Neural-network predictions

With ML-DFT (r2SCAN), we obtain for Ta₂Nb₃Tl₁₅Se₂₀ (space group Amm2, No. 38) an estimated change in band gap per unit volumetric strain of 2.49 eV. With ML-r2SCAN+rVV10, we obtain for InCl3 (space group R-3) an estimated change in band gap per unit volumetric strain of 0.81 eV. Calculations on KYbSiS₄ (space group P2₁, No. 4) with ML-DFT (r2SCAN) yield an estimated change in band gap per unit volumetric strain of 0.36 eV. With ML-DFT (r2SCAN), we obtain for GdAgSe₂ (space group P6₃/mmc, No. 194) an estimated change in band gap per unit volumetric strain of 1.91 eV. With ML-DFT (r2SCAN), we obtain for HGaSi₂O₆ (space group C2/c, No. 15) an estimated change in band gap per unit volumetric strain of -7.67 eV. With ML-r2SCAN+rVV10, we obtain for ZnInGaSe₃O (space group P1, No. 1) an estimated change in band gap per unit volumetric strain of -1.73 eV. Calculations on AuV(SeN4)2 (space group C2/m) with ML-r2SCAN+U yield an estimated change in band gap per unit volumetric strain of 0.93 eV. With ML-r2SCAN+U, we obtain for Ni2OF3 (space group Cm) an estimated change in band gap per unit volumetric strain of 1.07 eV. Calculations on Mg₂(GeO₃)F₂ (space group Pnma, No. 62) with ML-r2SCAN+U yield an estimated change in band gap per unit volumetric strain of -4.91 eV. With ML-r2SCAN+U, we obtain for Ti₂VGa₂CuO₉ (space group P6₃mc, No. 186) an estimated change in band gap per unit volumetric strain of 0.30 eV. Calculations on C₄H₁₈Ta₂O₉P₂Zn (space group P1̄, No. 2) with ML-r2SCAN+rVV10 yield an estimated change in band gap per unit volumetric strain of 0.53 eV. Calculations on AuScW2O8 (space group P2/c) with ML-DFT (r2SCAN) yield an estimated change in band gap per unit volumetric strain of 3.12 eV. Calculations on RbCsO (space group C2/m, No. 12) with ML-DFT (r2SCAN) yield an estimated change in band gap per unit volumetric strain of -3.66 eV. Calculations on K₅Nb₆O₁₈ (space group P1, No. 1) with ML-DFT (r2SCAN) yield an estimated change in band gap per unit volumetric strain of 0.70 eV. Calculations on Y2HfGa5PO14 (space group P3) with ML-DFT (r2SCAN) yield an estimated change in band gap per unit volumetric strain of -4.60 eV. Calculations on MgFe₄O₄(PO₄)₄ (space group P1̄, No. 2) with ML-r2SCAN+U yield an estimated change in band gap per unit volumetric strain of -0.64 eV. Calculations on Cu₂NbVO₆ (space group R3, No. 146) with ML-r2SCAN+U yield an estimated change in band gap per unit volumetric strain of 0.77 eV. Calculations on SrLaAlPdSe₅ (space group P1, No. 1) with ML-DFT (r2SCAN) yield an estimated change in band gap per unit volumetric strain of 2.51 eV. Calculations on K₃MnF₇ (space group P4/mbm, No. 127) with ML-r2SCAN+U yield an estimated change in band gap per unit volumetric strain of -0.10 eV. Calculations on Co₃Sb₂H₆RuO₁₈ (space group C2/m, No. 12) with ML-r2SCAN+U yield an estimated change in band gap per unit volumetric strain of 1.39 eV. Calculations on CaGeO₂(O₂) (space group Pmma, No. 51) with ML-DFT (r2SCAN) yield an estimated change in band gap per unit volumetric strain of -2.25 eV. Calculations on BaCaO₂ (space group Pnma, No. 62) with ML-DFT (r2SCAN) yield an estimated change in band gap per unit volumetric strain of 0.30 eV.